# Values estimated by a neural network for materials that may not exist (not first-principles results)

an ML model of a dielectric-dependent hybrid+SOC run on interface of β-Al0.75In0.25GaO3 with β-(Al0.25Ga0.75)2O3 (substrate: β-Al0.25In0.25Ga1.5O3(010)) (remark: this method failed a lab check) finished: conduction band lineup (β-Al0.5Ga1.5O3 measured from β-Al0.75In0.25GaO3) = -0.06 eV
ML-r²SCAN+rVV10 run on Sr(001) on Ga2O3(11−20) (corundum structure) (remark: this method failed a lab check) finished: work of separation W_sep = 2.05 J/m^2
ML-r²SCAN+rVV10 run on amorphous silicon zirconium boron oxynitride (Zr/(Si+Zr+B) = 0.23, B/(Si+Zr+B) = 0.19, N/(N+O) = 0.4) (remark: a learned potential made the glass) finished: formation energy per atom = -2.21 eV atom⁻¹
ML-r2SCAN meta-GGA run on Ta4Se9 (Cm), (11-1) surface finished: specific surface energy = 0.15 J/m^2